Values estimated by a neural network (not first-principles results)

ML-r2SCAN run on LaPt4In6 in P-6m2, #187 finished: R at λ = 550 nm = 58.5 %